Y2CoNiAl4 [Amm2]
functional: ML-r2SCAN
ΔH$_{f}$: -0.58 eV per atom

Pd$_{6}$RbSe$_{2}$ [P4/mmm, tetragonal]
functional: ML-r2SCAN
ΔH$_{f}$: -0.32 eV per atom

ordered UCu$_{2}$P$_{2}$Se$_{2.5}$S$_{7.5}$ [C2/m, monoclinic]
functional: ML-r2SCAN
ΔH$_{f}$: -0.58 eV per atom

C4H5AgN4O3 [P21]
functional: ML-r2SCAN+rVV10
ΔH$_{f}$: -0.18 eV per atom